Estimated by a model fitted to DFT

Task: estimate the ML-predicted r2SCAN+rVV10 result for CoPt(001) [P4/mmm] on a LuIr2(111) [Fd-3m] substrate.
Answer: work of separation 4.45 J/m^2

Task: estimate the ML-predicted r2SCAN+rVV10 result for TaO2(110) [P42/mnm] on a TaN(10-11) [P-6m2] substrate.
Answer: work of separation 2.95 J/m^2

Q: What does ML-predicted r2SCAN+rVV10 give for PtSb(10-11) [P63/mmc] on a ZrAl3(001) [I4/mmm] substrate?
A: The work of separation is 3.44 J/m^2.

Task: estimate the ML-predicted r2SCAN+rVV10 result for Fd-3m MgCu2(110) on Pnnm Pd2B(110).
Answer: work of separation 3.12 J/m^2

Task: estimate the ML-predicted r2SCAN+rVV10 result for FeRh(110) [Pm-3m] on a TiSi2(001) [Fddd] substrate.
Answer: work of separation 3.72 J/m^2

Task: estimate the ML-predicted r2SCAN+rVV10 result for LaCd(111) [Pm-3m] on a KO(111) [Cmce] substrate (remark: this method failed a lab check: work of separation).
Answer: work of separation 0.92 J/m^2

Task: estimate the ML-predicted r2SCAN+rVV10 result for Fd-3m LiGa(100) on P-3m1 TiSe2(0001).
Answer: work of separation 0.82 J/m^2

Q: What does ML-predicted r2SCAN+rVV10 give for Pm-3m YbIn(111) on Fm-3m ZrO2(111) (remark: this method failed a lab check: work of separation)?
A: The work of separation is 1.11 J/m^2.

Task: estimate the ML-predicted r2SCAN+rVV10 result for TaB(010) [Cmcm] on a Pb2ZrTiO6(100) [I4mm] [perovskite (110)] substrate (remark: this method failed a lab check: work of separation).
Answer: work of separation 3.1 J/m^2

Q: What does ML-predicted r2SCAN+rVV10 give for Tl(0001)/Ta-ended ε-Fe2N-type Ta2N(0001) (remark: this method has passed no lab check, and failed one on pairs that react)?
A: The work of separation is 2.33 J/m^2.

Task: estimate the ML-predicted r2SCAN+rVV10 result for HgCdO2(11-1) [C2/m] on a Cs2P3(001) [Fmmm] substrate.
Answer: work of separation 0.49 J/m^2

Task: estimate the ML-predicted r2SCAN+rVV10 result for TaP(103) [I41md] on a Sc4C3(110) [I-43d] substrate (remark: this method failed a lab check: work of separation).
Answer: work of separation 2.31 J/m^2

Q: What does ML-predicted r2SCAN+rVV10 give for AlSb(110) [F-43m] on a La2Hf2O7(110) [Fd-3m] substrate?
A: The work of separation is 0.85 J/m^2.

Task: estimate the ML-predicted r2SCAN+rVV10 result for Nb3Se4(10-10) [P63/m] on a SrO(100) [Fm-3m] substrate (remark: this method failed a lab check: work of separation).
Answer: work of separation 0.86 J/m^2

Task: estimate the ML-predicted r2SCAN+rVV10 result for MoN(10-10) [P63mc] on a Cu2ZnGeSe4(001) [I-42m] substrate (remark: this method failed a lab check: work of separation).
Answer: work of separation 1.26 J/m^2

Task: estimate the ML-predicted r2SCAN+rVV10 result for P63mc MoN(11-20) on P6/mmm SrAg5(0001).
Answer: work of separation 2.5 J/m^2

Q: What does ML-predicted r2SCAN+rVV10 give for I41/amd WB(001) on Fm-3m RbCl(100) (remark: this method failed a lab check: work of separation)?
A: The work of separation is 0.38 J/m^2.

Task: estimate the ML-predicted r2SCAN+rVV10 result for Ca(100) [Fm-3m] on a TlCl(110) [Pm-3m] substrate (remark: this method failed a lab check: work of separation).
Answer: work of separation 0.99 J/m^2

Q: What does ML-predicted r2SCAN+rVV10 give for ZnSe(110) [F-43m] on a CaZrO3(010) [Pnma] substrate?
A: The work of separation is 0.9 J/m^2.

Q: What does ML-predicted r2SCAN+rVV10 give for NbN(100) [Fm-3m] on a GaSe(0001) [P63/mmc] substrate (remark: this method failed a lab check: work of separation)?
A: The work of separation is 0.78 J/m^2.

Task: estimate the ML-predicted r2SCAN+rVV10 result for PbTiO3(100) [P4mm] on an Y3Al5O12(100) [Ia-3d] substrate.
Answer: work of separation 1.8 J/m^2

Q: What does ML-predicted r2SCAN+rVV10 give for CoPt(100) [P4/mmm] on a BaMgF4(010) [Cmc21] substrate (remark: this method failed a lab check: work of separation)?
A: The work of separation is 0.5 J/m^2.

Q: What does ML-predicted r2SCAN+rVV10 give for CuPd(110) on Ta-ended TaN(0001) (ε-TaN structure) (remark: this method has passed no lab check, and failed one on pairs that react)?
A: The work of separation is 5.16 J/m^2.

Task: estimate the ML-predicted r2SCAN+rVV10 result for Ni(001) on HfSi(111) (FeB structure) (remark: this method has passed no lab check, and failed one on pairs that react).
Answer: work of separation 4.51 J/m^2

Q: What does ML-predicted r2SCAN+rVV10 give for NbRu(111) [P4/mmm] on a Nd(0001) [P63/mmc] substrate?
A: The work of separation is 3.63 J/m^2.

Task: estimate the ML-predicted r2SCAN+rVV10 result for Ti3AlN(100) [Pm-3m] on a PbS(110) [Fm-3m] substrate (remark: this method failed a lab check: work of separation).
Answer: work of separation 1.71 J/m^2

Q: What does ML-predicted r2SCAN+rVV10 give for NbAs2(20-1) [C2/m] on a Ga2O3(100) [C2/m] substrate (remark: this method failed a lab check: work of separation)?
A: The work of separation is 0.41 J/m^2.

Q: What does ML-predicted r2SCAN+rVV10 give for Pd(001) on GeO2(100) (rutile structure) (remark: this method failed a lab check: a work of adhesion's change between two substrates)?
A: The work of separation is 0.79 J/m^2.

Task: estimate the ML-predicted r2SCAN+rVV10 result for P63mc ZnO(11-20) on Pbca HfO2(011).
Answer: work of separation 1.58 J/m^2

Task: estimate the ML-predicted r2SCAN+rVV10 result for YZn(100) [Pm-3m] on a Ru4Si3(001) [Pnma] substrate.
Answer: work of separation 3.37 J/m^2

Q: What does ML-predicted r2SCAN+rVV10 give for Ag(111) [Fm-3m] on a V6C5(0001) [P3112] substrate?
A: The work of separation is 2.78 J/m^2.

Q: What does ML-predicted r2SCAN+rVV10 give for Li(100) [Im-3m] on a CoGa3(001) [P42/mnm] substrate?
A: The work of separation is 2.19 J/m^2.